compound	space group	case	theory	remark	result
SrHBr	P4/nmm, tetragonal	-	ML-DFT (r2SCAN)	without LO-TO splitting	highest optical phonon frequency at Γ 970 cm^-1
Zr2Zn18In6RuPb3	P-1, triclinic	-	ML-DFT (r2SCAN)	-	estimated VBM–CBM gap 0.0 eV
Ti3AlC2(0001) [P6_3/mmc]/Cu2ZnGeS4(110) [I-42m] Schottky contact	-	-	ML-r2SCAN+rVV10 with HSE06 band edges	this method failed a lab check	electron injection barrier 0.6 eV
LaAl0.75Y0.25O3/K0.5Na0.5TaO3 heterojunction on a (001) SrTiO3 substrate	-	-	an ML model of a dielectric-dependent hybrid with spin–orbit coupling	this method failed a lab check	CBO (K0.5Na0.5TaO3 − LaAl0.75Y0.25O3) -2.5 eV
Y(0001)/single-layer BiOCl	-	-	ML-r2SCAN+rVV10	-	Wad (unrelaxed) 4.9 J/m^2
amorphous tungsten-iridium-silicon (57 at.% W, 38 at.% Ir and 5 at.% Si)	-	-	ML-DFT (r2SCAN)	a learned potential made the glass	formation energy 0.1 eV/atom
Si0.46875Ge0.53125/Si0.875Ge0.0625Sn0.0625 heterojunction on a (110) Si substrate	-	-	ML-HSE06 with spin–orbit coupling	this method failed a lab check	VBO (Si0.46875Ge0.53125 − Si0.875Ge0.0625Sn0.0625) 0.2 eV
ordered Ba0.5Sr2.5HfO5	Pnma, orthorhombic	point defect Na_{i}, in the growth limit that most favours this defect	ML-r2SCAN with HSE06 band edges	further charges may be stable	defect formation enthalpy with the Fermi energy at midgap 1.0 eV